Estimates, from a fitted model

# ML-estimated E_g [eV]; ML-estimated melting point T_m [K]; ML-estimated Young's modulus [GPa]
Ba$_{4}$Si$_{3}$S$_{9}$Cl$_{2}$ (P6$_{3}$) 3.75 1340 40.5
CuCrS$_{4}$ (Cmcm) 0.70 1100 98
Ag$_{3}$Sb$_{7}$Se$_{4}$S$_{8}$ 1.46 787 32.2
Cd$_{3}$Tl$_{3}$Mn$_{2}$As$_{3}$S$_{13}$ 1.94 909 35.4
Nb$_{3}$Sm$_{2}$Na$_{3}$As$_{8}$O$_{32}$ 3.43 1287 86
ScTe$_{2}$Ag (P$\bar{3}$m1) 0.71 1345 53
Ba$_{2}$FeIO$_{5.85}$N$_{0.15}$ 2.15 1455 96
Cs$_{0.9}$Rb$_{0.1}$YF$_{4}$ 10.02 1159 48.2
ScLiP$_{2}$S$_{6}$ 2.60 1083 38.6
NiTb38O58 4.25 2543 168
Li$_{2}$In$_{2}$Ge$_{0.7}$Sn$_{0.3}$S$_{6}$ 3.25 1119 44.0
Li3.69Mn1.31SO6 5.25 1174 82
Nd0.92Ho0.08CdBrO2 3.66 1610 84
hexagonal CuSiAs3S7 (No. 173) 1.88 749 37.1
Ba$_{0.4}$K$_{0.6}$SbO$_{3}$ 3.23 1631 184
FeRb$_{3}$Cl$_{6}$ 2.20 757 19.7